1. GaP/AlAs1−xPx (x = 0.3125) grown on GaAs(001): ML-HSE06+SOC (remark: this method failed a lab check) conduction band offset ΔE_c (positive if lower in the first layer) -0.07 eV
2. non-crystalline Si0.44Te0.46Se0.1: ML-r2SCAN+D3 (remark: a learned potential made the glass) predicted gap without tail states 1.46 eV
3. film of LaGaO3 (110) on Si2N2O (100), lattice match 3: ML-r2SCAN+rVV10 with HSE06 band edges valence band offset ΔE_v (positive if lower in the substrate) -0.04 eV
4. ZnCrVF6 (#163): ML-hybrid DFT (HSE06) electronic dielectric constant 2.55
5. non-crystalline In0.12Ge0.16Te0.2Se0.52: ML-r2SCAN+rVV10 (remark: a learned potential made the glass) Young's modulus 20.5 GPa
6. ScSe2S (10-2) surface (#11): ML-rev-vdW-DF2 surface formation energy 0.26 J m⁻²
7. Y2RuInC (210) surface (#123): ML-DFT-LDA electron work function 3.60 eV
8. bilayer ZrTe2: ML-r2SCAN+rVV10 (remark: this method failed a lab check) work of separation W_sep 0.323 J m⁻²
9. SrTaF7 (#11), Ti_Sr defect: ML-r2SCAN with HSE06 band edges (remark: further charges may be stable) E(+1/0) - E_VBM 5.35 eV
10. Ta3B2 (100) on top of Ba2NF (10-14): ML-r2SCAN+rVV10 with HSE06 band edges (remark: this method failed a lab check) electron Schottky barrier 0.09 eV
11. Ti3AlC2 (0001) deposited on InN (11-20): ML-r2SCAN+rVV10 (remark: this method failed a lab check) W_sep 4.22 J m⁻²
12. Hf2Ti6N (01-18) surface (#164): ML-DFT (r2SCAN) electron work function 3.82 eV